Formula & Symmetry & Theory & Electron effective mass [m_e] \\
\hline
monoclinic YAgSe2 & No. 10 & ML-r2SCAN meta-GGA & 0.56 \\